| formula | functional | remark | electron barrier [eV] |
|---|---|---|---|
| a-Al0.7Y0.3O1.5/4H-SiC insulator-semiconductor interface | ML-r2SCAN with hybrid band edges | a learned potential made the glass; this method failed a lab check | 0.84 |
| a-Zr0.6Ge0.4O2/Si insulator-semiconductor interface | ML-r2SCAN with hybrid band edges | a learned potential made the glass; this method failed a lab check | 1.20 |
| a-Ga0.6Nb0.4O1.9/SiGe insulator-semiconductor interface | ML-r2SCAN with hybrid band edges | a learned potential made the glass; this method failed a lab check | 0.73 |
| amorphous Sn1O0.61N0.26 on monolayer WSe2 | ML-r2SCAN with hybrid band edges | a learned potential made the glass; this method failed a lab check | -0.01 |
| a-Tm0.7B0.3N/GaN insulator-semiconductor interface | ML-r2SCAN with hybrid band edges | a learned potential made the glass; this method failed a lab check; 4f levels left out | 0.60 |
| amorphous Zr0.8Dy0.2O1.9 on 4H-SiC | ML-r2SCAN with hybrid band edges | a learned potential made the glass; this method failed a lab check; 4f levels left out | 0.29 |
| a-Zr0.7Be0.3O1.7/GaN insulator-semiconductor interface | ML-r2SCAN with hybrid band edges | a learned potential made the glass; this method failed a lab check | 1.55 |
| a-Lu2Sr2O5/4H-SiC insulator-semiconductor interface | ML-r2SCAN with hybrid band edges | a learned potential made the glass; this method failed a lab check | -0.31 |